Throughout this document, values are a machine-learned model's estimates of what the named functional would produce, not calculations or measurements. Some random noise has been added.

For the separation energy per unit area (after relaxation, impurity kept on the side that minimizes the energy) for Au(111) deposited over 8.6 atoms/nm² of B on fluorite-type NiSi2(110) (remark: not checked against measurements), the estimated r2SCAN value is 1.35 J/m2.
The estimated r2SCAN+rVV10 number for the work of separation of an overlayer of Pt(111) on RuO2(100) (rutile structure) with Al at a dose of 1.2e15 cm^-2 at the buried interface (remark: this method has passed no lab check, and failed one on pairs that react) is 4.0 J/m².
The short answer is that the estimated r2SCAN relaxed work of separation (impurity left on the energetically preferred surface) for an overlayer of Bi(0001) on Sc-ended ScB2(0001) (aluminium diboride structure) with Si at a dose of 5.4e14 cm^-2 at the buried interface (remark: not checked against measurements) is 1.1 J/m2.
Method: estimated r2SCAN; property: impurity-modified work of separation; structure: Pt(111) on baddeleyite-type ZrO2(001) with N at a coverage of 0.60 ML between them (remark: not checked against measurements); value: about 0.4 J/m2.
The estimated r2SCAN+rVV10 functional places the work of separation (relaxed, with the impurity staying on whichever surface gives the lower energy) for Ta(110) in contact with AlF3(01-12) (rhombohedral trifluoride structure) across an interface containing 1.2e15 atoms/cm² of F (remark: this method failed a lab check: a work of adhesion's change between two substrates) at 1.2 J/m².
Next is the Sn(100)/ZrSiO4(101) (zircon structure) interface with a sheet density of 1.2e15 Zr atoms per cm² (remark: not checked against measurements), where estimated r2SCAN puts the work of separation (relaxed separated slabs minus the joined interface, per unit area, with the impurity on its preferred side) at 1.63 J/m2.
Estimated relaxed adhesion energy (work per area to split the interface, minimized over which surface keeps the impurity) for an interface holding H at a dose of 9.8e14 cm^-2 between Pd(001) and rock salt-type TiN(001) (remark: this method has passed no lab check, and failed one on pairs that react) (estimated r2SCAN+rVV10): 2.1 J/m².
For reference, the estimated r2SCAN+rVV10 film-substrate work of separation (including relaxation, with the impurity remaining on the surface where it is more stable) for Pt(001) bonded to HfO2(-111) (baddeleyite structure) with B impurities at 4.6e14 cm⁻² in between (remark: this method failed a lab check: a work of adhesion's change between two substrates) is 1.5 J/m2.
At the estimated r2SCAN+rVV10 level, the work of separation after relaxation for In(101) bonded to TiSi-ended Mn5Si3-type Ti5Si3(0001) with O at 13.9 atoms per nm² in between (remark: this method has passed no lab check, and failed one on pairs that react) is 0.7 J/m².
The estimated r2SCAN value of the separation energy per unit area (after relaxation, impurity kept on the side that minimizes the energy) for the In(101)/polar orthorhombic hafnia-type HfO2(100) interface after the addition of 1 ML of F (remark: not checked against measurements) is about 2.0 J/m2.
For the relaxed film-substrate work of separation for Rh(001) on CaTiO3(100) (orthorhombic perovskite structure) with O at 0.83 monolayer coverage between them (remark: this method failed a lab check: a work of adhesion's change between two substrates), the estimated r2SCAN+rVV10 value is 0.5 J/m².
With estimated r2SCAN+rVV10, the relaxed separation energy per unit area for baddeleyite-type ZrO2(111) coated with Ir(111), with S impurities at 7.1e14 cm⁻² at the boundary (remark: this method failed a lab check: a work of adhesion's change between two substrates) is 0.5 J/m².
For a film of Rh(111) on Si-ended X1 oxyorthosilicate-type La2SiO5(010) with H at an areal density of 11.3 nm^-2 at the interface (remark: this method failed a lab check: a work of adhesion's change between two substrates), we find the estimated r2SCAN+rVV10 work of separation to be about 0.71 J/m².
For the relaxed separation work (lower of the values for leaving the impurity on the film or on the substrate) of the TiN(001)/TiSi-ended Ti5Si3(0001) (Mn5Si3 structure) junction incorporating 9.1 atoms/nm² of Cl (remark: not checked against measurements), estimated r2SCAN yields 0.8 J/m².
With estimated r2SCAN, the relaxed work of separation (cost per unit area of detaching the film, with the impurity on the more favourable face) for the TiN(001)-on-CrB-type NbB(010) interface carrying 8.4e14 atoms/cm² of Ti (remark: not checked against measurements) is 2.25 J/m2.
Here the work of adhesion (energy per area to part the interface into relaxed surfaces, leaving the impurity where the energy is lower) for the Re(0001)/monoclinic tungsten trioxide-type WO3(010) boundary decorated with 4.5 atoms/nm² of O (remark: this method failed a lab check: a work of adhesion's change between two substrates) is given by estimated r2SCAN+rVV10 as 1.00 J/m².
The estimated r2SCAN functional places the impurity-modified work of separation for an interface holding a sheet density of 7.5e14 Cl atoms per cm² between Hf(0001) and HfO2(111) (baddeleyite structure) (remark: not checked against measurements) at about 0.2 J/m².
